Output of a DFT surrogate for possibly hypothetical materials (not simulated directly).

Calculations on neodymium oxyselenide (P-3m1) with ML-r²SCAN yield an average LO phonon energy of 49.3 meV.
Calculations on CsBr (P-1) with ML-r2SCAN+rVV10 and r2SCAN yield an average LO phonon energy of 14.2 meV.